{"compound": "YCuSnTeS2", "space_group": "#63", "method": "ML-HSE06 hybrid DFT", "predicted band gap [eV]": 1.32}